Surrogate-model predictions (not calculations).

With ML-r2SCAN meta-GGA, we obtain for MgCaSiO4 (space group P21/c) a G-modulus of 54 GPa.
Calculations on CdSr2Cs4I10 (space group I4/mmm) with ML-r²SCAN+rVV10 yield a G-modulus of 6.6 GPa.
With ML-DFT (PBEsol), we obtain for AgCuLa5Sb (space group P-4m2) a G-modulus of 16.6 GPa.
Calculations on Y12SiGe2Te6S3 (space group Imm2) with ML-r²SCAN+rVV10 yield a G-modulus of 45.1 GPa.